Values estimated by a neural network (not first-principles results)

Compound	Space group	Case	Theory	Remark	Result
Rb1 S2 Sb1	P-1, No. 2	magnesium interstitial defect, in the growth that favours it most	ML-r2SCAN+rVV10 with HSE06 band edges	further charges may be stable	defect formation energy E^f for a mid-gap Fermi level 2.06 eV
magnesium iron oxide (Mg2Fe2O5)	Cmcm, No. 63	nitrogen substitutional on oxygen, in the growth that favours it most	ML-r2SCAN with HSE06 band edges	further charges may be stable	defect formation energy E^f for a mid-gap Fermi level 2.73 eV
O8 Sb3 Ta1	Pc, No. 7	arsenic substitutional on antimony, in the growth that favours it most	ML-r2SCAN with HSE06 band edges	further charges may be stable	defect formation energy E^f for a mid-gap Fermi level 0.53 eV
Ge1 O4 Zn2	I-42d, No. 122	hydrogen interstitial defect, in the growth that favours it most	ML-r2SCAN with HSE06 band edges	further charges may be stable	defect formation energy E^f for a mid-gap Fermi level 0.03 eV
As1 Be2 P3 Sn2	C2, No. 5	hydrogen interstitial defect	an ML model of the study of a defect (r2SCAN, against HSE06's band edges)	further charges may be stable	defect formation energy for a midgap Fermi level, minimized over the allowed atomic chemical potentials 1.79 eV
Cd2 Hg1 S1 Te2	Cmc21, No. 36	lithium substitutional on cadmium, in the growth that favours it most	ML-r2SCAN+rVV10 with HSE06 band edges	further charges may be stable	defect formation energy E^f for a mid-gap Fermi level 0.34 eV
HfI2Cl2	P2/c	S on Cl's site	an ML model of the study of a defect (r2SCAN+rVV10, against HSE06's band edges)	further charges may be stable	defect formation energy for a midgap Fermi level, minimized over the allowed atomic chemical potentials 0.72 eV
B1 In1 O3	R-3c, No. 167	nitrogen substitutional on oxygen, in the growth that favours it most	ML-r2SCAN with HSE06 band edges	further charges may be stable	defect formation energy E^f for a mid-gap Fermi level 2.52 eV
lanthanum tantalum oxide (LaTa3O9)	Pnma, No. 62	hydrogen interstitial defect, in the growth that favours it most	ML-r2SCAN with HSE06 band edges	further charges may be stable	defect formation energy E^f for a mid-gap Fermi level -0.05 eV
Li2SrSnSe4	I-42m	Se vacancy, in the growth that favours it most	ML-r2SCAN+rVV10 with HSE06 band edges	further charges may be stable	defect formation energy E^f for a mid-gap Fermi level 1.24 eV
stannite Cu2ZnSnS4	-	missing sulfur atom, in the growth that favours it most	ML-r2SCAN with HSE06 band edges	further charges may be stable	defect formation energy E^f for a mid-gap Fermi level 1.18 eV
La7Sc4Ga9O30	C2/m	Mg on Ga's site, in the growth that favours it most	ML-r2SCAN with HSE06 band edges	further charges may be stable	defect formation energy E^f for a mid-gap Fermi level -0.04 eV